{"formula": "MgS/GaAs0.375P0.625 on AlAs0.875Sb0.125(001)", "xc": "ML-HSE06 + SOC", "predicted band gap of GaAs0.375P0.625 [eV]": 1.49}
{"formula": "BaMg2As2", "sg": "P-3m1", "xc": "ML-r2SCAN+rVV10", "bulk modulus (K) [GPa]": 51}